Estimates for ideal, clean interfaces

Calculations on P63/mmc Ti2GaC(0001) on Fm-3m ThN(100) with ML-predicted r2SCAN+rVV10 yield an interface separation energy of 2.39 J/m².
Calculations on TaGe2(0001) on trigonal GeO2(10-11) with ML-predicted r2SCAN+rVV10 (remark: this method failed a lab check: work of separation) yield an interface separation energy of 2.09 J/m².
Calculations on In(101) on RbDyO2(10-14) with ML-predicted r2SCAN+rVV10 (remark: this method failed a lab check: work of separation) yield an interface separation energy of 0.67 J/m².
Calculations on Pd(111) on Ni3C(01-12) with ML-predicted r2SCAN+rVV10 yield an interface separation energy of 3.96 J/m².